Machine-learning estimates, not calculations

beta-Ga2O3, complex of an extra, interstitial H atom and a Li_i interstitial
functional: surrogate HSE06
energy lowering upon pairing, H_i(+1) + Li_i(+1) + 2 e⁻ → H_i–Li_i(0): 0.03 eV

crystalline InGaZnO4, with Ga and Zn ordered in rows, P occupying one Ga site and a single Hf atom replacing In side by side
functional: ML-HSE06
binding energy (attraction positive) for Hf_In(+1) + P_Ga(0) → Hf_In–P_Ga(+1): 0.19 eV